Estimates for ideal, clean interfaces

Q: What does ML-predicted r²SCAN+rVV10 give for rhombohedral titanium(III) oxide (0001) with a tetragonal titanium aluminide (101) overlayer?
A: The work of interfacial separation is 2.34 J/m2.

Task: estimate the ML-predicted r²SCAN+rVV10 result for cubic LaPd3(100) with a cubic TmAu(111) overlayer.
Answer: work of interfacial separation 3.35 J/m2